Estimated by a model fitted to DFT

compound; functional; remark; W_sep [J m-2]
Mg2Ge(110)/KAs(001); ML-predicted r2SCAN+rVV10; -; 0.43
MoC(10-10)/WB(001); ML-predicted r2SCAN+rVV10; -; 4.92
PdHg(110)/TlInTe2(110); ML-predicted r2SCAN+rVV10; this method failed a lab check: work of separation; 1.04
InSb(111)B/Rb2O(111); ML-predicted r2SCAN+rVV10; -; 0.96
P63/mmc Re(10-10) on I4/mmm NbPd3(001); ML-predicted r2SCAN+rVV10; -; 5.46
P63/mmc V2AlC(0001) on Fm-3m NdSe(100); ML-predicted r2SCAN+rVV10; -; 2.38
CdAs2(110)/Te2SO7(110); ML-predicted r2SCAN+rVV10; -; 0.74
Ti3Al(0001)/BP(111)B; ML-predicted r2SCAN+rVV10; this method failed a lab check: work of separation; 2.76
Zr3Te(100)/NaErS2(10-14); ML-predicted r2SCAN+rVV10; this method failed a lab check: work of separation; 1.16
P63/mcm Sc5Si3(0001) on R-3m SnSb2Te4(0001); ML-predicted r2SCAN+rVV10; this method failed a lab check: work of separation; 1.99
Zr(0001) deposited on Ga2O3(0001) (corundum structure); ML-predicted r2SCAN+rVV10; this method failed a lab check: a work of adhesion's change between two substrates; 2.59
ScAlN2(110) [wurtzite (10-10)]/CaZn2As2(10-11); ML-predicted r2SCAN+rVV10; -; 1.26
La2O2S(0001)/Rb2PtC2(11-20); ML-predicted r2SCAN+rVV10; -; 0.54
Pmmn CuTe(001) on Pnma BaCO3(100); ML-predicted r2SCAN+rVV10; this method failed a lab check: work of separation; 0.26
Fe(110) deposited on Sn-terminated CaSnO3(010) (orthorhombic perovskite type); ML-predicted r2SCAN+rVV10; this method failed a lab check: a work of adhesion's change between two substrates; 2.4
TiAl(101)/Nb21S8(110); ML-predicted r2SCAN+rVV10; -; 3.49